formula & space group & system & theory & remark & result \\
\hline
a-Sn$_4$Ag$_4$As$_9$Se$_{83}$ & - & - & ML-r2SCAN+rVV10 & a learned potential made the glass & Young's modulus (Y) 15.5 GPa \\
La$_2$ScTe$_2$ (100) surface & Ibam & - & ML-r2SCAN+rVV10 & - & surface formation energy 0.82 J m-2 \\
MnPt5Al4 & P4/mmm & - & ML-r2SCAN & - & predicted band-gap energy 0.00 eV \\
LiGaO$_2$ & R-3m & point defect v$_{O}$ & ML-DD-RSH-CAM & further charges may be stable & trap level E$_t$ − E$_v$ (+1/0) 4.86 eV \\